Task: estimate the ML model of a learned potential result for non-crystalline Ga₁₃Ge₁₈Te₆₉ (at.%).
Answer: mass density 5.3 g/cm^3

Q: What does an ML model of a learned potential give for non-crystalline Ge₄₈Si₉Se₃₅S₈ (at.%)?
A: The mass density is 4.2 g/cm^3.